Predictions of a model fitted to DFT for real and hypothetical materials (not first-principles results)

[ML-HSE06] Ba4Cr2ZrS9 (space group Cm): predicted band-gap energy = 1.9 eV